Estimated by a model fitted to DFT

compound  theory  remark  result
cubic GaP(100) covered by cubic HfIr$_{3}$(100)  ML-estimated r²SCAN+rVV10  this method failed a lab check: work of separation  ideal work of separation (W$_{sep}$) 4.38 J/m^2
P-6m2 MoP(10-11) on P6/mmm NbB2(10-11)  ML-estimated r²SCAN+rVV10  -  ideal work of separation (W$_{sep}$) 4.18 J/m^2
Ga(010) on TiC(001) (rock salt structure)  ML-estimated r²SCAN+rVV10  this method has passed no lab check, and failed one on pairs that react  separation work 1.84 J/m^2
K(110) bonded to Li$_{3}$PO$_{4}$(110) (lithiophosphate type)  ML-estimated r²SCAN+rVV10  this method failed a lab check: a work of adhesion's change between two substrates  separation work 0.39 J/m^2
cubic AlSb(110) covered by cubic LaSe(100)  ML-estimated r²SCAN+rVV10  this method failed a lab check: work of separation  ideal work of separation (W$_{sep}$) 0.98 J/m^2
rhombohedral AgInO$_{2}$(01-12) covered by cubic Ag$_{2}$O(110)  ML-estimated r²SCAN+rVV10  -  ideal work of separation (W$_{sep}$) 1.34 J/m^2
P-421c Pd4S(100) on Pm-3m RuAl(110)  ML-estimated r²SCAN+rVV10  -  ideal work of separation (W$_{sep}$) 3.72 J/m^2
orthorhombic Si$_{2}$N$_{2}$O(110) covered by orthorhombic GdAlO$_{3}$(100)  ML-estimated r²SCAN+rVV10  -  ideal work of separation (W$_{sep}$) 2.33 J/m^2
Fd-3m Bi2Ru2O7(111) on Fm-3m Cu(110)  ML-estimated r²SCAN+rVV10  -  ideal work of separation (W$_{sep}$) 1.95 J/m^2
Pnma SrCaSi(100) on I-42m Zr3GeO8(103)  ML-estimated r²SCAN+rVV10  -  ideal work of separation (W$_{sep}$) 2.23 J/m^2
rhombohedral RbLuS$_{2}$(0001) covered by tetragonal HfH$_{2}$(101)  ML-estimated r²SCAN+rVV10  this method failed a lab check: work of separation  ideal work of separation (W$_{sep}$) 0.19 J/m^2
Tl(0001) on ZrSi2(001) (C49 structure)  ML-estimated r²SCAN+rVV10  this method has passed no lab check, and failed one on pairs that react  separation work 1.23 J/m^2